# Output of a DFT surrogate for possibly hypothetical materials

HfTeS$_4$ in P2/m; ML-r2SCAN+rVV10; largest frequency gap in the phonon band structure: 4 cm^-1
CuMn2(RuO4)3 in P-1; ML-r2SCAN+U; largest frequency gap in the phonon band structure: 11 cm^-1
Cs6In2Po2RuO7 in P-1; ML-DFT (r2SCAN); largest frequency gap in the phonon band structure: 128 cm^-1
K$_2$CdH$_4$ in Pnma; ML-DFT (r2SCAN); largest frequency gap in the phonon band structure: 679 cm^-1
In6WO12 in R-3; ML-DFT (r2SCAN); largest frequency gap in the phonon band structure: 56 cm^-1
Pt$_5$S$_4$ in P2$_1$/c; ML-DFT (r2SCAN); largest frequency gap in the phonon band structure: 53 cm^-1
lithium bismuthate (LiBiO$_3$) in R-3; ML-DFT (r2SCAN); largest frequency gap in the phonon band structure: 29 cm^-1
Zr$_2$BrN$_2$Cl in R-3m; ML-r2SCAN+rVV10; largest frequency gap in the phonon band structure: 71 cm^-1
InSb$_2$Se$_3$ in C2/m; ML-r2SCAN+rVV10; largest frequency gap in the phonon band structure: 8 cm^-1
CoSiTe3 in R-3; ML-r2SCAN+rVV10; largest frequency gap in the phonon band structure: 154 cm^-1
Cr$_2$(SN$_2$)$_3$ in R-3c; ML-DFT (r2SCAN); largest frequency gap in the phonon band structure: 271 cm^-1
Sr$_3$Be$_2$N$_4$ in Pnna; ML-DFT (r2SCAN); largest frequency gap in the phonon band structure: 161 cm^-1
Ag$_5$(AsF$_4$)Te in Pm; ML-DFT (r2SCAN); largest frequency gap in the phonon band structure: 45 cm^-1
BaCoCuS3 in Pnma; ML-r2SCAN+rVV10; largest frequency gap in the phonon band structure: 22 cm^-1
potassium trivanadate (KV$_3$O$_8$) in P2$_1$/m; ML-DFT (r2SCAN); largest frequency gap in the phonon band structure: 96 cm^-1
Ba$_3$HfMnTeS$_5$ in Immm; ML-r2SCAN+rVV10; largest frequency gap in the phonon band structure: 9 cm^-1
Co$_7$GeSb$_7$S$_{22}$ in P2$_1$; ML-r2SCAN+rVV10; largest frequency gap in the phonon band structure: 12 cm^-1
Ba2Sr3O5 in P-3m1; ML-DFT (r2SCAN); largest frequency gap in the phonon band structure: 5 cm^-1
BaSr2SbN in P4/mmm; ML-DFT (r2SCAN); largest frequency gap in the phonon band structure: 9 cm^-1
V$_4$TeAsBrO$_{14}$ in R3; ML-DFT (r2SCAN); largest frequency gap in the phonon band structure: 88 cm^-1
BaMnZnSn$_2$Ge$_2$Se$_{11}$ in P-1; ML-r2SCAN+rVV10; largest frequency gap in the phonon band structure: 28 cm^-1
Hg2SbP in I-42d; ML-r2SCAN+rVV10; largest frequency gap in the phonon band structure: 104 cm^-1
Sr$_3$Be$_2$As$_4$ in C2/m; ML-r2SCAN+rVV10; largest frequency gap in the phonon band structure: 139 cm^-1
Cs$_2$LiAsO$_4$ in Cmc2$_1$; ML-DFT (r2SCAN); largest frequency gap in the phonon band structure: 254 cm^-1
Ba$_9$MnPt$_2$O$_{15}$ in Pnma; ML-r2SCAN+rVV10; largest frequency gap in the phonon band structure: 43 cm^-1
KLa(CO3)2 in Pmc21; ML-DFT (r2SCAN); largest frequency gap in the phonon band structure: 319 cm^-1
AgSmP4O12 in Immm; ML-DFT (r2SCAN); largest frequency gap in the phonon band structure: 106 cm^-1
BaSeS$_3$ in Pnma; ML-r2SCAN+rVV10; largest frequency gap in the phonon band structure: 75 cm^-1
BiIn$_2$S$_4$ in P-1; ML-DFT (r2SCAN); largest frequency gap in the phonon band structure: 7 cm^-1
Ba$_9$AlSb$_3$P$_4$ in C2; ML-r2SCAN+rVV10; largest frequency gap in the phonon band structure: 73 cm^-1
Sb2SSe2 in C2/m; ML-r2SCAN+rVV10; largest frequency gap in the phonon band structure: 15 cm^-1
LiSbSe3 in Pnna; ML-DFT (r2SCAN); largest frequency gap in the phonon band structure: 19 cm^-1